# Estimates from a network trained on simulations (not first-principles results)

When AgCuMg₂ (space group P4/mmm) is calculated with ML-r2SCAN meta-GGA, the enthalpy of formation is -0.12 eV per atom. We ran an ML model of the study of adsorption in HSE06+D4 (starting from r2SCAN's structures) on the (001) surface of Ti2WN4 (space group Cmmm) and found that its ΔE_H* (HSE06+D4) is -0.87 eV. We ran an ML model of a dielectric-dependent hybrid + spin-orbit coupling on the interface of KNb₀.₇₅Sb₀.₂₅O₃ with KSbO₃, pseudomorphic on SrTiO₃(001) (remark: this method failed a lab check) and found that its ΔEv (KNb₀.₇₅Sb₀.₂₅O₃ relative to KSbO₃) is 0.09 eV. We ran ML-r2SCAN meta-GGA on Li₇InP₈H₃₂C₈O₂₄ (space group P2₁/c) and found that its static εr is 5.09. We ran ML-r2SCAN meta-GGA on the Sc–Y exchange defect in Cl₄ScY (space group P2/c) (charge: 0) and found that its swap energy ΔE_swap for two nearby atoms is 0.23 eV. We ran ML-HSE06 hybrid DFT on fergusonite HoNbO₄(111̄) surface (from the bulk band edges) (remark: 4f levels left out) and found that its IP is 6.56 eV. When Hf₇O₃₂RuSr₁₆ (space group P4/mmm) is calculated with ML-DFT (PBEsol), the bulk modulus B0 is 128 GPa. We ran ML-HSE06 hybrid DFT on Cr₃Na₃O₈Sn (space group P2₁) and found that its optical dielectric constant is 3.64. We ran ML-r2SCAN meta-GGA on Cd₂Cr₂Mg₅O₁₆P₂ (space group P1̄) (temperature: 300) and found that its isotopically pure average lattice thermal conductivity at 300 K (r2SCAN, BTE) is 3.4 W/m-K. When the (110) surface of Ir5Al3 (space group P4/mmm) is calculated with ML-RPBE, the hydrogen adsorption energy calculated with the RPBE functional is -0.55 eV. When Pm on Ca's site in CaMg(CO3)2 (space group R-3) is calculated with ML-r2SCAN with HSE06 band edges (remark: further charges may be stable; 4f levels left out), the (+1/0) level relative to the valence band maximum is 5.45 eV. When tetragonal BaS₃(100) covered by Ruddlesden-Popper Ba₂ZrS₄(001), coincidence cell 2 is calculated with ML-r2SCAN+rVV10 (remark: this method failed a lab check), the work of separation W_sep is 0.46 J/m2.